Machine-learning estimates, not calculations

| crystal | symmetry | system | functional | remark | result |
|---|---|---|---|---|---|
| monoclinic HfO2 | - | substitutional Mg on the Hf site and the As-on-Hf substitution on neighbouring sites | ML-HSE06 | - | association energy for As_Hf(+1) + Mg_Hf(0) → As_Hf–Mg_Hf(+1) 0.71 eV |
| bulk hexagonal BN | - | complex of the Sr_B substitutional defect and interstitial Ni at nearest-neighbour separation | ML-estimated HSE06 | shallow levels aren't counted | transition level for +1/0 relative to the VBM 1.84 eV |
| wurtzite GaN | - | W_Ga-H_i pair | ML-estimated HSE06 | shallow levels aren't counted | transition level above valence band (+3/+2) 0.87 eV |
| 4H-SiC | - | Sc substituting for Si immediately neighbouring a single N interstitial | surrogate HSE06 | shallow levels aren't counted | ε(+2/+1) measured down from the conduction band edge 3.02 eV |
| C | Fd-3m | Fe_int [+3], diamond-cubic | estimated r2SCAN | - | migration barrier 2.14 eV |
| bixbyite In2O3 | - | Be_In-Te_O complex | ML-predicted HSE06 | - | energy released by the reaction Be_In(-1) + Te_O(+2) → Be_In–Te_O(+1) 2.5 eV |
| α-quartz SiO2 | P3221 | N on O's site next to interstitial vanadium (V, which isn't a vacancy) | surrogate DFT-HSE06 | - | binding energy of the complex (isolated defects minus complex) for N_O (q = 0) + vanadium_i (q = +2) -> (N_O-vanadium_i) (q = +2) 1.2 eV |
| monoclinic ZrO2 | - | In on Zr's site next to La on Zr's site | surrogate HSE06 | - | binding energy with pair and constituents neutral 1.27 eV |
| α-Al2O3 | - | substitutional Ba on the Al sublattice paired with Ca replacing an Al atom | ML-estimated HSE06 | - | binding energy (Fermi level at the valence band's top) 0.44 eV |
| zinc-blende ZnSe | - | Sn_Zn + V_Zn complex in charge state 0 | surrogate HSE06 | - | migration barrier 1.67 eV |
| InGaZnO4 | P2/m | Sc occupying one In site paired with the Ti_In substitutional defect at nearest-neighbour distance, an ordered alloy | ML-estimated HSE06 | - | neutral complex dissociation energy 0.09 eV |
| zinc-blende SiGe | F-43m | single F atom replacing Ge immediately neighbouring a single Fe interstitial, an ordered alloy | surrogate HSE06 | - | binding energy (positive if they attract) (F_Ge(0) + Fe_i(0) → F_Ge–Fe_i(0)) 1.3 eV |